Machine-learning estimates, not calculations

1. rhombohedral RhF3(01-12) on tetragonal SnO2(100): ML-estimated r²SCAN+rVV10 work of separation 1.5 J/m2
2. rhombohedral NaHF2(01-12) on hexagonal MoS2(0001): ML-estimated r²SCAN+rVV10 work of separation 0.2 J/m2
3. hexagonal AlB2(0001) on cubic YPt2(110): ML-estimated r²SCAN+rVV10 work of separation 3.9 J/m2
4. cubic YNi2(110) on cubic Al(110): ML-estimated r²SCAN+rVV10 work of separation 4 J/m2
5. C2/m ZnV2O6(001) on Pmn21 Ag3AsS4(010): ML-estimated r²SCAN+rVV10 work of separation 0.4 J/m2
6. Na(110) on TiO2(101) (anatase structure): ML-estimated r²SCAN+rVV10 (remark: this method failed a lab check: a work of adhesion's change between two substrates) work of separation 1.1 J/m2
7. cubic YbIn(110) on cubic Nb3Te(110): ML-estimated r²SCAN+rVV10 work of separation 3 J/m2
8. rhombohedral MoB2(01-12) on cubic ScSb(100): ML-estimated r²SCAN+rVV10 work of separation 2.1 J/m2
9. cubic TbMg(100) on tetragonal W2B(101): ML-estimated r²SCAN+rVV10 work of separation 3.8 J/m2
10. cubic V3Sb(110) on orthorhombic AuSn4(110): ML-estimated r²SCAN+rVV10 work of separation 3.6 J/m2
11. Ti-terminated Ti3AlC2(0001)–Rh(001) interface: ML-estimated r²SCAN+rVV10 (remark: this method has passed no lab check, and failed one on pairs that react) work of separation 6.3 J/m2
12. F-43m ZnS(110) on Fdd2 Au2O3(110): ML-estimated r²SCAN+rVV10 work of separation 1.9 J/m2
13. orthorhombic Cu3Al(100) on hexagonal FeSn(0001): ML-estimated r²SCAN+rVV10 work of separation 3.4 J/m2
14. cubic TiN(100) on tetragonal AlInAs2(100) [zincblende (110)]: ML-estimated r²SCAN+rVV10 (remark: this method failed a lab check: work of separation) work of separation 0.8 J/m2
15. hexagonal Mg(10-11) on monoclinic TiO(20-1): ML-estimated r²SCAN+rVV10 work of separation 1.5 J/m2
16. orthorhombic CuTe(001) on trigonal CaZn2P2(10-11): ML-estimated r²SCAN+rVV10 (remark: this method failed a lab check: work of separation) work of separation 0.3 J/m2